ML-r2SCAN+U and HSE06 predicts that Al2FeSbO6 [P1] has a birefringence of 0.083.
ML-r2SCANh predicts that Ca2TiPb(SO4)6 [R3] has an estimated band gap with spin-orbit coupling of 3.13 eV.
ML-r2SCAN+rVV10 predicts that ZnSb(010) (Pbca)/ZrO2(111) (Fm-3m) has a shortest distance across of 2.01 Å.
ML-DFT-r2SCAN predicts that Si(SO4)2 [C2/c] has an electron density of states mass of 0.66 m_e.
ML-DFT-r2SCAN predicts that Pu2AuAl2 [P4/mbm] has an interband ε2 (1.5 eV) of 28.0.
ML-r2SCAN with HSE06 band edges gives interstitial N in trigonal CaMg2N2 [P-3m1] (in the growth environment that most promotes this defect) (remark: further charges may be stable) a formation energy with Fermi level at valence band top (charge +2) of 1.56 eV.
ML-DFT-r2SCAN gives orthorhombic Sr8ZrCuAs4RhAu3 [Amm2] a lowest plasmon of 11.0 eV.
ML-r2SCAN + spin-orbit coupling gives monoclinic NaSnBiS3 [P21/m] a valence spin splitting coefficient α of 0.0000 eV Å.
ML-r2SCAN+rVV10 with HSE06 band edges predicts that an Er-for-Cu substitution in monoclinic CuLuSSe [Cc] (in the growth environment that most promotes this defect) (remark: further charges may be stable) has a formation energy with Fermi level at valence band top (charge 0) of 4.56 eV.
ML-r2SCAN+U gives orthorhombic NpCrFe2S4O2 [Pnma] a mean phonon frequency of 254 cm-1.
ML-DFT-r2SCAN predicts that AlPu3N2 [P63/mmc] has a cohesive energy of 4.91 eV/atom.
ML-DFT-r2SCAN predicts that hexagonal Nd3(TeO6)(BO3) [P63] has a vibrational free energy (600 K) of -37 meV/atom.
ML-r2SCAN+U predicts that tetragonal CuGaAlO4 [P41] has a volume of 9.78 Å³/atom.
ML-DFT-r2SCAN predicts that tetragonal RhAg5 [P4/mmm] has an estimated band gap with spin-orbit coupling of 0.00 eV.
ML-r2SCAN with HSE06 band edges gives the Ge vacancy in tetragonal ordered MgSn0.5Ge0.5P2 [I-4] (in the growth environment that most promotes this defect) (remark: further charges may be stable) a formation energy with Fermi level at valence band top (charge +2) of 0.95 eV.
ML-DFT-r2SCAN gives CdZnS2 [Pmc21] (at 300 K) a lattice thermal conductivity of 10.9 W/(m K).